Rough figures, taken from calculations and perturbed at random.

Next is an interfacial Fe impurity occupying the Al, Ga or In site in the In0.5Al0.5P-on-In0.5Ga0.5P(001) heterostructure (1.55·10¹⁴ at./cm²), where approximate HSE06 puts the change in the band discontinuities ΔE_v and ΔE_c (In0.5Al0.5P minus In0.5Ga0.5P) at about 0.03 eV.
Property: change in ΔE_v and ΔE_c (GaP − Si); system: Sn in place of Si at the interface of GaP on Si(001) (1.69×10¹⁴ per cm²); approximate HSE06 value: about 0.02 eV.
The short answer is that the approximate r2SCAN change in ΔE_v and ΔE_c (GaAs − Ge) for substitutional Pb on the Ge site at the GaAs/Ge(110) interface (1.46·10¹⁴ at./cm²) is about 0.04 eV.
For reference, the approximate r2SCAN change in the band offsets of Ge relative to Si0.25Ge0.75 for the Ge/Si0.25Ge0.75(001) heterojunction with O incorporated interstitially at the interface (0.79·10¹⁴ at./cm²) (remark: the alloy is an ordered stand-in) is about -0.03 eV.
Turning to Fe substituting for Al or Ga at the AlAs/GaAs(001) interface (1.56·10¹⁴ at./cm²), the approximate r2SCAN change in the band discontinuities ΔE_v and ΔE_c (AlAs minus GaAs) amounts to about 0.0 eV.
Next is In substituting for Al or Ga at the AlN/GaN(0001) interface (0.71·10¹⁴ at./cm²), where approximate r2SCAN puts the change in the band discontinuities ΔE_v and ΔE_c (AlN minus GaN) at about -0.02 eV.
Estimated change in the band discontinuities ΔE_v and ΔE_c (Al0.25Ga0.75N minus GaN) for interstitial H at the Al0.25Ga0.75N/GaN(0001) interface (2.85·10¹⁴ at./cm²) (approximate r2SCAN): about -0.07 eV.
Using approximate r2SCAN, we find that the change in the band discontinuities ΔE_v and ΔE_c (In0.25Ga0.75As minus GaAs) for Al substituting for Ga or In at the In0.25Ga0.75As/GaAs(001) interface (1.56·10¹⁴ at./cm²) is about 0.01 eV.
Property: change in the band discontinuities ΔE_v and ΔE_c (Al0.25Ga0.75As minus GaAs); system: N substituting for As at the Al0.25Ga0.75As/GaAs(001) heterointerface (1.56·10¹⁴ at./cm²); approximate HSE06 value: about 0.03 eV.
Approximate r2SCAN change in the band discontinuities ΔE_v and ΔE_c (In0.25Ga0.75As minus GaAs) for N substituting for As at the In0.25Ga0.75As/GaAs(001) heterointerface (1.56·10¹⁴ at./cm²): about 0.06 eV.
Estimated change in the band discontinuities ΔE_v and ΔE_c (InAs minus GaSb) for interstitial Cl at the InAs/GaSb(001) interface (1.33·10¹⁴ at./cm²) (approximate HSE06): about 0.19 eV.
We consider O_i at the Si0.75Ge0.25/Si(110) heterointerface (1.19·10¹⁴ at./cm²) (remark: the alloy is an ordered stand-in), for which the approximate HSE06 change in ΔE_v and ΔE_c (Si0.75Ge0.25 − Si) is about 0.0 eV.
Going by approximate HSE06, the change in the band discontinuities ΔE_v and ΔE_c (In0.5Al0.5P minus In0.5Ga0.5P) for Bi in place of P at the interface of In0.5Al0.5P on In0.5Ga0.5P(001) (1.55×10¹⁴ per cm²) should be -0.02 eV.
